Approximate values: calculated results with some random noise added.

For the (Ca<sub>Al</sub>–C<sub>N</sub>) defect complex in w-AlN, the approximate r²SCAN lowest energy found relative to the nearest-neighbour configuration for defects 3.08 Å apart in charge state -2 is -0.9 eV.
Using approximate HSE06, we find that the (+2/+3) defect level above the top of the valence band for the (N<sub>i</sub>–Si<sub>Hf</sub>) defect complex in m-HfO<sub>2</sub> is 1.10 eV.
For interstitial Co (Co<sub>i</sub>) diffusion in WS<sub>2</sub> (P6<sub>3</sub>/mmc, bulk 2H, charge state 0, unpaired electrons: 1), we find the approximate HSE06 barrier to migration along the (0 0 1) plane to be 0.79 eV.
Based on approximate r2SCAN+rVV10, the work of separation for a monoclinic MoO<sub>2</sub>(10-1)/α-SnWO<sub>4</sub>(010) stack (remark: this method failed a lab check: work of separation) is estimated at about 0.4 J/m2.
As for Pt in Mo at 500 K, the solute segregation energy at the strongest trapping site with approximate r²SCAN comes out at about -1.8 eV.
